Estimates, from a fitted model

// Al2Na2Bi2S3Cl8: ML-estimated band gap is 2.6 eV
// tetragonal MnOPY (P4/nmm): ML-estimated in-plane lattice constant is 3.54 Å